Surrogate-model predictions for known or invented materials:

Bi1 In1 Nb6 (Pm-3)
functional: ML-r2SCAN meta-GGA
lowest plasmon: 19.0 eV

Hf2Pd9In (P4/mmm)
functional: ML-r2SCAN meta-GGA
lowest plasmon: 9.9 eV

Ta2NbFe3Mo6 (Immm)
functional: ML-r2SCAN meta-GGA
lowest plasmon: 13.3 eV

Hf3 O1 Si1 (Cmcm)
functional: ML-r2SCAN meta-GGA
lowest plasmon: 18.4 eV

Mg6Sc4Cu9Ag4Pd (I-42m)
functional: ML-r2SCAN meta-GGA
lowest plasmon: 11.4 eV

U8Pd3Pt2 (Cmmm)
functional: ML-r2SCAN meta-GGA
lowest plasmon: 13.4 eV

Y2Th4Al9Fe6Cu6 (Cmcm)
functional: ML-r2SCAN meta-GGA
lowest plasmon: 15.0 eV

Ag1 Au2 Ga3 (P4/mmm)
functional: ML-r2SCAN meta-GGA
lowest plasmon: 12.0 eV

Cr1 Pd6 Rh1 Si8 Y4 (I-4)
functional: ML-r2SCAN meta-GGA
lowest plasmon: 16.7 eV

Ba1 Cr2 Ir1 Pd1 (Immm)
functional: ML-r2SCAN meta-GGA
lowest plasmon: 10.1 eV

MgAu2Ge (Cmcm)
functional: ML-r2SCAN meta-GGA
lowest plasmon: 12.2 eV

Ge2 In1 Pt8 (C2/m)
functional: ML-r2SCAN meta-GGA
lowest plasmon: 19.2 eV

Ag4 Ga3 Pt1 Sr2 (P-4m2)
functional: ML-r2SCAN meta-GGA
lowest plasmon: 10.5 eV

Co9 Mg6 Nb1 Ni3 (P4mm)
functional: ML-r2SCAN meta-GGA
lowest plasmon: 14.3 eV

La1 Ni2 Sb1 Sn1 (P4/nmm)
functional: ML-r2SCAN meta-GGA
lowest plasmon: 14.2 eV

Fe16 Ir36 Pt9 Rh3 (R3)
functional: ML-r2SCAN meta-GGA
lowest plasmon: 22.1 eV

Hf2 Ni1 Sr2 (C2/m)
functional: ML-r2SCAN meta-GGA
lowest plasmon: 10.6 eV

Y4Pt2Bi (Cm)
functional: ML-r2SCAN meta-GGA
lowest plasmon: 12.7 eV

Cu3 Pd1 Sb2 (P-4m2)
functional: ML-r2SCAN meta-GGA
lowest plasmon: 14.7 eV

MgCoSi (Imma)
functional: ML-r2SCAN meta-GGA
lowest plasmon: 18.9 eV

S1 Sb2 Se2 (R-3m)
functional: ML-r2SCAN meta-GGA
lowest plasmon: 12.8 eV

Ca4 Nb2 Ni7 Zn2 (Pca21)
functional: ML-r2SCAN meta-GGA
lowest plasmon: 12.1 eV

C3 Pd4 Sn2 (C2/m)
functional: ML-r2SCAN meta-GGA
lowest plasmon: 13.7 eV

Ag2Ga6In (P-6m2)
functional: ML-r2SCAN meta-GGA
lowest plasmon: 12.6 eV